Ag2Al2Se3S in C2, Se-on-S antisite, in the growth that favours it most
functional: ML-r2SCAN with HSE06 band edges
remark: further charges may be stable
formation energy with the Fermi level at midgap: -0.06 eV

AgCuCdSiSe4 in I-4, Se-site Sb, in the growth that favours it most
functional: ML-r2SCAN with HSE06 band edges
remark: further charges may be stable
formation energy with the Fermi level at midgap: 1.35 eV

strontium lead copper sulfide Sr3Pb4Cu2S8 in P4_2/mcm, Cu vacancy defect, in the growth that favours it most
functional: ML-r2SCAN with HSE06 band edges
remark: further charges may be stable
formation energy with the Fermi level at midgap: -0.10 eV

strontium gallium niobium oxide Sr2GaNbO6 in I4/m, Nb-site Fe, in the growth that favours it most
functional: ML-r2SCAN with HSE06 band edges
remark: further charges may be stable
formation energy with the Fermi level at midgap: -0.45 eV

rubidium indium telluride RbInTe in Pnma, Rb-site As
functional: an ML model of the study of a defect (r2SCAN+rVV10, against HSE06's band edges)
remark: further charges may be stable
ΔE_f of the defect at midgap under optimal growth conditions for its formation: 1.36 eV

As2Si2O7 in C2/m, interstitial Ag atom
functional: an ML model of the study of a defect (r2SCAN, against HSE06's band edges, with one trapped carrier's self-interaction removed)
remark: further charges may be stable
ΔE_f of the defect at midgap under optimal growth conditions for its formation: 1.77 eV

PbS2 in Pa-3, N on S's site, in the growth that favours it most
functional: ML-r2SCAN+rVV10 with HSE06 band edges
remark: further charges may be stable
formation energy with the Fermi level at midgap: 1.94 eV

Rh2ZrS5 in P-3m1, Zr vacancy, in the growth that favours it most
functional: ML-r2SCAN+rVV10 with HSE06 band edges
remark: further charges may be stable
formation energy with the Fermi level at midgap: 2.51 eV

barium calcium aluminum phosphide Ba2CaAl2P4 in C2/m, P-site Si, in the growth that favours it most
functional: ML-r2SCAN+rVV10 with HSE06 band edges
remark: further charges may be stable
formation energy with the Fermi level at midgap: 1.19 eV

Cd2Ge2NP3 in C2, Ge vacancy defect, in the growth that favours it most
functional: ML-r2SCAN with HSE06 band edges
remark: further charges may be stable
formation energy with the Fermi level at midgap: 1.91 eV

LuInF6 in Pmn21, In vacancy, in the growth that favours it most
functional: ML-r2SCAN with HSE06 band edges
remark: further charges may be stable
formation energy with the Fermi level at midgap: 3.24 eV

palladium sulfide PdS in P4_2/m, interstitial H atom
functional: an ML model of the study of a defect (r2SCAN, against HSE06's band edges)
remark: further charges may be stable
ΔE_f of the defect at midgap under optimal growth conditions for its formation: 0.31 eV

CaFeOSe in Cmc2_1, Fe-site Sn, in the growth that favours it most
functional: ML-r2SCAN with HSE06 band edges
remark: further charges may be stable
formation energy with the Fermi level at midgap: 1.78 eV

Ag2Al2TeSe3 in P-1, Se vacancy defect, in the growth that favours it most
functional: ML-r2SCAN with HSE06 band edges
remark: further charges may be stable
formation energy with the Fermi level at midgap: 1.80 eV

Nb2PS10 in P2_12_12, S-site F, in the growth that favours it most
functional: ML-r2SCAN+rVV10 with HSE06 band edges
remark: further charges may be stable
formation energy with the Fermi level at midgap: 1.26 eV

zirconium molybdenum oxide ZrMo2O8 in P-31c, O-site N, in the growth that favours it most
functional: ML-r2SCAN+rVV10 with HSE06 band edges
remark: further charges may be stable
formation energy with the Fermi level at midgap: 3.89 eV